Machine-learning estimates, not calculations

Within ML-predicted HSE06 hybrid DFT, B_{C}-Fe_{Si} in 4H-silicon carbide [P63mc] (remark: shallow levels aren't counted) is found to have an E(+/0) - E_VBM of 0.53 eV.

Mg_{Hf}-Re_{Hf} in ferroelectric orthorhombic hafnium oxide was studied in estimated HSE06 hybrid DFT (remark: shallow levels aren't counted), where its E(3+/+) - E_VBM equals 0.69 eV.

Mn migration by the interstitial mechanism in GeO2 [P3121] (α-quartz, charge +3) was studied in ML-HSE06 hybrid DFT, where its migration barrier equals 0.36 eV.

Within estimated HSE06 hybrid DFT, Si on Zn's site next to interstitial Co in InGaZnO4 [P2/m] (an ordered alloy) (remark: shallow levels aren't counted) is found to have an E(4+/3+) - E_VBM of 1.28 eV.

Within estimated HSE06 hybrid DFT, Zn_{C}-Cu_{i} in cubic diamond (carbon) is found to have an E_bind (neutral pair from neutral constituents, positive if bound) of 4.6 eV.

Within surrogate HSE06 hybrid DFT, B_{Ga}-S_{As} in zinc-blende gallium arsenide is found to have an E_bind (n-type limit, E_F = E_c, positive if bound) of -0.27 eV.

Within ML-estimated HSE06 hybrid DFT, F on O's site next to interstitial Cu in wurtzite ZnO [P63mc] is found to have an E_bind (neutral pair from neutral constituents, positive if bound) of -0.36 eV.

Within estimated HSE06 hybrid DFT, Al_{Cu}-Ge_{Cu} in cuprous oxide [Pn-3m] is found to have an E_bind (E_F = E_v + E_g/2, positive if bound) of -0.15 eV.

Within estimated HSE06 hybrid DFT, S_{N}-Ta_{Al} in w-aluminum nitride (remark: shallow levels aren't counted) is found to have an E_CBM - E(3+/2+) of 2.93 eV.

Be on Ga's site next to Cd on Ga's site in β-Ga2O3 [C2/m] was studied in ML-predicted HSE06 hybrid DFT (remark: shallow levels aren't counted), where its E_CBM - E(+/0) equals 3.56 eV.

Within ML-estimated HSE06 hybrid DFT, Se_{O}-Na_{i} in c-indium oxide is found to have an E_bind (Se_{O}× + Na_{i}• → (Se_{O}-Na_{i})•, positive if bound) of 0.1 eV.

Within ML-HSE06 hybrid DFT, C_{Zr}-W_{Hf} in ordered Hf0.5Zr0.5O2 [Pc] (an ordered alloy) (remark: shallow levels aren't counted) is found to have an E(6-/7-) - E_VBM of 5.55 eV.

Within surrogate HSE06 hybrid DFT, Re_{Si}-Zn_{Hf} in hafnium silicate [I41/amd] is found to have an E_bind (neutral pair from neutral constituents, positive if bound) of 6.79 eV.

Ga_{Si}-C_{i} in low quartz (silica) was studied in ML-estimated HSE06 hybrid DFT, where its E_bind (Ga_{Si}′ + C_{i}•• → (Ga_{Si}-C_{i})•, positive if bound) equals 3.34 eV.

Within ML-estimated HSE06 hybrid DFT, In_{Si}-Se_{Si} in zinc-blende Si0.5Ge0.5 (an ordered alloy) is found to have an E_bind (In_{Si}′ + Se_{Si}× → (In_{Si}-Se_{Si})′, positive if bound) of 0.16 eV.

Within ML-predicted HSE06 hybrid DFT, La_{Zr}-Si_{O} in baddeleyite (zirconia) (remark: shallow levels aren't counted) is found to have an E(3+/+) - E_VBM of 2.99 eV.

Within surrogate HSE06 hybrid DFT, Na_{Si}-Cu_{i} in diamond cubic silicon [Fd-3m] is found to have an E_bind (n-type limit, E_F = E_c, positive if bound) of 1.07 eV.

F_{O}-N_{i} in A-type lanthanum oxide was studied in surrogate HSE06 hybrid DFT (remark: shallow levels aren't counted), where its E_CBM - E(0/-) equals 0.56 eV.

P_{N}-Cu_{i} in wurtzite gallium nitride was studied in ML-estimated HSE06 hybrid DFT (remark: shallow levels aren't counted), where its E(+/-) - E_VBM equals 3.06 eV.

Within ML-predicted r2SCAN meta-GGA, Br diffusing interstitially in zinc-blende ZnS (q=-1) is found to have a migration barrier of 0.63 eV.

Be_{Ga}-Sr_{Ga} in cubic gallium antimonide was studied in ML-estimated HSE06 hybrid DFT, where its E_bind (Be_{Ga}′ + Sr_{Ga}′ → (Be_{Ga}-Sr_{Ga})′′, positive if bound) equals -0.02 eV.

Na_{Al}-Ta_{La} in rhombohedral lanthanum aluminate was studied in estimated HSE06 hybrid DFT (remark: shallow levels aren't counted), where its E_CBM - E(2-/3-) equals 0 eV.

Within estimated r2SCAN meta-GGA, Cl diffusing interstitially in tetragonal strontium titanate (q=+3) is found to have a migration barrier of 1.79 eV.

Mg on Ti's site next to Si on Ti's site in rutile TiO2 [P42/mnm] was studied in estimated HSE06 hybrid DFT (remark: shallow levels aren't counted), where its E(0/2-) - E_VBM equals 0.56 eV.

Sc_{Al}-K_{i} in theta-alumina was studied in ML-HSE06 hybrid DFT, where its E_bind (Sc_{Al}× + K_{i}• → (Sc_{Al}-K_{i})•, positive if bound) equals 0.14 eV.

Within surrogate HSE06 hybrid DFT, Ag on Sn's site next to Zr on Sn's site in α-SnO [P4/nmm] is found to have an E_bind (Ag_{Sn}′ + Zr_{Sn}× → (Ag_{Sn}-Zr_{Sn})′, positive if bound) of 0.05 eV.

C_{O}-S_{O} in C-type scandium oxide was studied in surrogate HSE06 hybrid DFT, where its E_bind (C_{O}•••• + S_{O}× → (C_{O}-S_{O})••••, positive if bound) equals 1.3 eV.

Within ML-HSE06 hybrid DFT, C_{Mo}-H_{i} in molybdenite (molybdenum disulfide) [P63/mmc] is found to have an E_bind (E_F = E_v + E_g/2, positive if bound) of 2.41 eV.

Pt migration by the interstitial mechanism in CdTe [F-43m] (zinc-blende, charge +1) was studied in ML-r2SCAN meta-GGA, where its migration barrier equals 0.47 eV.

Within ML-predicted HSE06 hybrid DFT, Ca on Si's site next to La on Si's site in Si2N2O [Cmc21] is found to have an E_bind (p-type limit, E_F = E_v, positive if bound) of 1.08 eV.

Within ML-HSE06 hybrid DFT, La_{In}-H_{i} in zinc-blende indium phosphide [F-43m] (remark: shallow levels aren't counted) is found to have an E(+/-) - E_VBM of 1.34 eV.

Within surrogate HSE06 hybrid DFT, In_{Zr}-Sn_{Zr} in zircon (ZrSiO4) (remark: shallow levels aren't counted) is found to have an E(+/0) - E_VBM of 0.17 eV.